# Predictions of a model fitted to DFT for real and hypothetical materials

[ML-DFT-r2SCAN] nickel in Fm-3m, cubic, isolated Sm solute atom: impurity solution energy relative to its pure element = 1.27 eV
[ML-DFT-r2SCAN] GdAlSiO in R-3m, rhombohedral: effective mass of electrons = 0.54 mₑ